Surrogate-model predictions for possibly hypothetical materials:

compound	symmetry	method	plasma frequency [eV]
PtPd₆Mn₂	C2/m	ML-DFT (r2SCAN)	3.47
Ta6WAl	Pm-3	ML-DFT (r2SCAN)	3.41
ZnAlSr₄	P4/mmm	ML-DFT (r2SCAN)	3.13
Bi₈Ti₃Sr₄	P4̄m2	ML-r2SCAN+rVV10	3.41
Sn₂Fe₅Rh	Pbam	ML-DFT (r2SCAN)	3.63
AuIr₂Sn₂Lu₄	P4/mmm	ML-DFT (r2SCAN)	4.19
Y2Zn5In3CuB2Ru5	P1	ML-DFT (r2SCAN)	2.41
Zn6PPt4Au15	I-42m	ML-DFT (r2SCAN)	4.53
HfCoB3	Cmcm	ML-DFT (r2SCAN)	3.04
BaSr5Ti2Co2Cu2O17	P-3m1	ML-r2SCAN+U	1.69
Sc₅ZnSe₄	I4/m	ML-DFT (r2SCAN)	2.59
ULa₁₆Si₆SbTe₆As₂	Pm	ML-r2SCAN+rVV10	1.24